Neural-network predictions for real and hypothetical materials (not simulated directly).

Calculations on Th₁₈Si₂As₉P₄Pt₃ in P4mm with ML-r2SCAN+rVV10 yield a reflectance at 633 nm of 36.2 %.

With ML-r2SCAN, we obtain for Cu₂PdY₃ in Cmmm a reflectance at 633 nm of 53.2 %.

Calculations on Pd₄Ir₃Zn₁₉La₂Sr₆ in P-4m2 with ML-r2SCAN yield a reflectance at 633 nm of 59.8 %.

With ML-r2SCAN, we obtain for In₄AuNiBa₂ in Amm2 a reflectance at 633 nm of 50.3 %.

With ML-r2SCAN, we obtain for Ta₂Hf₃MgN₆ in C2/m a reflectance at 633 nm of 70.6 %.

Calculations on Pt₄IrLa₂Ge₃ in P-4m2 with ML-r2SCAN yield a reflectance at 633 nm of 51.2 %.

With ML-r2SCAN, we obtain for Cr₆N₂Se₃S in C2/m a reflectance at 633 nm of 39.3 %.

With ML-r2SCAN, we obtain for SnAg₈Ga₄Al in P-4m2 a reflectance at 633 nm of 78.1 %.

Calculations on RhRuCr₂Al₃Ac in P4/nmm with ML-r2SCAN yield a reflectance at 633 nm of 53.3 %.

With ML-r2SCAN, we obtain for Ag₄HfScGe₂ in Amm2 a reflectance at 633 nm of 52.7 %.

Calculations on Ru₂IrAl₂Zr in Pm with ML-r2SCAN yield a reflectance at 633 nm of 45.0 %.

With ML-r2SCAN, we obtain for ScPd2Au6 in C2/m a reflectance at 633 nm of 54.7 %.

With ML-r2SCAN, we obtain for Rh₂Pd₂In₂Zr₅Y₅ in Pbam a reflectance at 633 nm of 54.1 %.

With ML-r2SCAN, we obtain for Ni₆Ti₇ in R-3m a reflectance at 633 nm of 58.5 %.

Calculations on CaRhPt in Cmcm with ML-r2SCAN yield a reflectance at 633 nm of 65.5 %.

With ML-r2SCAN, we obtain for LaNi2Al2 in R3m a reflectance at 633 nm of 54.4 %.

With ML-r2SCAN, we obtain for V5Zn5Fe2C in P4mm a reflectance at 633 nm of 56.9 %.

With ML-r2SCAN, we obtain for Ta3Al2Mn in P4/mmm a reflectance at 633 nm of 55.8 %.

With ML-r2SCAN, we obtain for V₄SiC₂ in Cmcm a reflectance at 633 nm of 55.3 %.

With ML-r2SCAN, we obtain for Mn3Pt4Au in Pmmm a reflectance at 633 nm of 59.4 %.

Calculations on AgNiHf₂ in Fm-3m with ML-r2SCAN yield a reflectance at 633 nm of 46.5 %.

Calculations on Al₅Sc₂Mg₃Si₂₀ in P4/mmm with ML-r2SCAN yield a reflectance at 633 nm of 60.5 %.

With ML-r2SCAN, we obtain for Rh3C in P-4m2 a reflectance at 633 nm of 68.4 %.

With ML-r2SCAN, we obtain for RuNiCuGa₄ in I4/mmm a reflectance at 633 nm of 55.1 %.

Calculations on Cu₈Sc₃La in P3m1 with ML-r2SCAN yield a reflectance at 633 nm of 59.6 %.

Calculations on W₇Ni₆Cu₆Co₃Ga₃ in C2/m with ML-r2SCAN yield a reflectance at 633 nm of 58.7 %.

With ML-r2SCAN, we obtain for Bi₂AuBa in Cmcm a reflectance at 633 nm of 48.2 %.

Calculations on Bi₅Te in Cmmm with ML-r2SCAN yield a reflectance at 633 nm of 85.0 %.

With ML-r2SCAN, we obtain for Cu₃SeTe₄ in I-42m a reflectance at 633 nm of 54.3 %.

Calculations on Ti5NbMn4 in P4/mmm with ML-r2SCAN yield a reflectance at 633 nm of 50.7 %.

Calculations on IrVTaTi in P4mm with ML-r2SCAN yield a reflectance at 633 nm of 60.2 %.

With ML-r2SCAN+rVV10, we obtain for CuGe₂Se₄ in P-42m a reflectance at 633 nm of 27.7 %.